Surrogate-model predictions

ML-predicted r²SCAN+rVV10 predicts that I4/mmm Pt2Si(100) on Pnnm In4Se3(010) (remark: this method failed a lab check: work of separation) has a work of separation per unit area of 1.32 J m-2.